NiGe/4H-SiC(000$\bar{1}$) interface; ML-r2SCAN with HSE06 band edges (remark: this method failed a lab check); Schottky barrier Φ$_n$ 1.40 eV
CuSr$_2$Cl$_3$ (Pnma, no. 62); ML-r2SCAN+rVV10; shear modulus G 18.1 GPa
GaAgS$_2$ (I$\bar{4}$2d, no. 122), antisite sulfur on the gallium sublattice, growth conditions giving the lowest defect formation energy; ML-r2SCAN with HSE06 band edges (remark: further charges may be stable); formation energy for E$_F$ in the middle of the band gap 2.29 eV
crystalline Hf deposited on amorphous SiO$_2$; ML-r²SCAN (remark: a learned potential made the glass; this method failed a lab check); Φ$_m$,eff 3.66 eV
MgSrO$_2$ (P3$_1$21, no. 152), chlorine interstitial defect; an ML model of the study of a defect (r2SCAN, against HSE06's band edges) (remark: further charges may be stable); ΔE$_f$ of the defect at midgap under optimal growth conditions for its formation 2.31 eV
ReIrAl3 (P3m1), (10-10) surface; ML-r²SCAN; electron work function 4.34 eV
Ta3B4 on 6H-SiC(0001); ML-r2SCAN with HSE06 band edges (remark: this method failed a lab check); Schottky barrier Φ$_n$ 0.69 eV
mariinskite (Cr$_2$BeO$_4$); ML-r²SCAN; static ε$_r$ 9.2
GaNdSrO$_4$ (P2$_1$2$_1$2$_1$, no. 19), antisite gallium on the neodymium sublattice; ML-DD-RSH-CAM (remark: further charges may be stable; 4f levels left out); acceptor ionization energy (-/0) 4.91 eV
Ra$_3$Ba$_2$Se$_5$O$_{15}$ (I4/mmm, no. 139); ML-HSE06; ion-clamped dielectric constant 3.24
tetragonal Ta$_2$B(001) on top of hexagonal Ti$_2$GaN(0001); ML-r2SCAN+rVV10 (remark: this method failed a lab check); work of separation (WoS) 5.81 J m-2
Mo$_2$TaN$_3$(2 0 $\bar{1}$) surface (C2/m, no. 12); ML-r²SCAN; E$_{ad}$ of N using r²SCAN -0.63 eV